formula & space group & system & functional & remark & transition level above valence band (+1/0) [eV] \\
\hline
monoclinic Zn2Ge2AsP3 & C2 & Nd_Zn & ML-r2SCAN with HSE06 band edges & further charges may be stable; 4f levels left out & 1.54 \\
cubic CaCd3S4 & P-43m & S_Ca & ML-HSE06 & further charges may be stable & 0.93 \\
B3 ZnO & - & Al_Zn & ML-HSE06 & further charges may be stable & 2.38 \\
ScTaO4 & Pnc2 & Zr on Sc's site & ML-HSE06 & further charges may be stable & 4.87 \\
tetragonal RbInTe2 & I4/mcm & Sb_Te & ML-r2SCAN+rVV10 with HSE06 band edges & further charges may be stable & 0.39 \\
trigonal LiCuFeAlO4 & P3m1 & Mg_Cu & ML-DD-RSH-CAM & further charges may be stable & 2.62 \\
orthorhombic PrErO3 & Pnma & Pr_i & ML-r2SCAN with HSE06 band edges & further charges may be stable; 4f levels left out & 4.85 \\
CoAs2 & P21/c & Te on As's site & ML-r2SCAN with HSE06 band edges & further charges may be stable & 0.40 \\
monoclinic Ba2Ca7HgW4O22 & C2/m & Ca_i & ML-DD-RSH-CAM & further charges may be stable & 4.18 \\
orthorhombic MgSnAsP & I212121 & V_Mg & ML-HSE06 & further charges may be stable & 0.66 \\
tetragonal YSF & P4/nmm & H_i & ML-r2SCAN with HSE06 band edges & further charges may be stable & 2.23 \\
orthorhombic Sr2ZnPtO5 & Cmc21 & V_Zn & ML-HSE06 & further charges may be stable & 0.40 \\
trigonal CaZnTe2 & P3m1 & Te_Zn & ML-r2SCAN+rVV10 with HSE06 band edges & further charges may be stable & 0.33 \\
LuMg2SbO6 & R-3, no. 148 & Lu-on-Sb antisite defect & ML-HSE06 & further charges may be stable & 0.75 \\
orthorhombic Li6NAt3 & Ibca & O_N & ML-HSE06 & further charges may be stable & 2.82 \\
triclinic HgGa2S2 & P-1 & S_i & ML-HSE06 & further charges may be stable & 0.31 \\
hexagonal GeMoS4 & P-6m2 & H_i & ML-r2SCAN+rVV10 with HSE06 band edges & further charges may be stable & 0.86 \\
o-HfO2 & Pca21 & Ti_Hf & ML-r2SCAN & further charges may be stable & 0.66 \\
GeAsP2S2 & Pnna & S vacancy & ML-DD-RSH-CAM & further charges may be stable & 0.49 \\
MgTiO3 & R-3 & Ti on Mg's site & ML-DD-RSH-CAM & further charges may be stable & 5.25 \\
orthorhombic ScGa2N3 & Pmn21 & Ga_Sc & ML-r2SCAN with HSE06 band edges & further charges may be stable & 0.11 \\
rhombohedral Ca3MoO6 & R-3 & Mo_i & ML-r2SCAN with HSE06 band edges & further charges may be stable & 3.68 \\
Li3TaO4 & I-43m & Ta on Li's site & ML-HSE06 & further charges may be stable & 4.77 \\
orthorhombic Sb4TeS5 & Pmc21 & Pd_Te & ML-DD-RSH-CAM & further charges may be stable & 0.35 \\